compound	symmetry	case	theory	remark	transition level above valence band (0/-1) [eV]
Cu2S3Si	Cmc2_1	substitutional F on the S site	ML-r2SCAN with HSE06 band edges	further charges may be stable	1.31
Na2Se4SiZn	Pc	substitutional As on the Se site	ML-DD-RSH-CAM	further charges may be stable	2.08
AlAs8GaIn6	P-43m	native As interstitial	ML-r2SCAN with HSE06 band edges	further charges may be stable	0.83
SrZn2P2	P-3m1	Al on Sr's site	ML-r2SCAN+rVV10 with HSE06 band edges	further charges may be stable	1.21
Ba2Sb4Se13	P2_1/c	substitutional N on the Se site	ML-HSE06	further charges may be stable	0.53
Ag2CdO4	I4_1/a	substitutional N on the O site	ML-HSE06	further charges may be stable	2.08
double perovskite Ba2CaO6Te	-	substitutional F on the O site	ML-r2SCAN with HSE06 band edges	further charges may be stable	3.70
Ba2SiO4	Pnma	C on O's site	ML-HSE06	further charges may be stable	3.70
Ga2O3	P4_2/mnm	substitutional F on the O site	ML-r2SCAN with HSE06 band edges	further charges may be stable	4.34
O4ScTa	P2/c	substitutional P on the O site	ML-r2SCAN with HSE06 band edges	further charges may be stable	3.29
GeSb2Zn	I-42d	substitutional Li on the Zn site	ML-r2SCAN+rVV10 with HSE06 band edges	further charges may be stable	0.01
BaO17Si5Y4	P2_1/m	substitutional Fr on the Ba site	ML-HSE06	further charges may be stable	0.91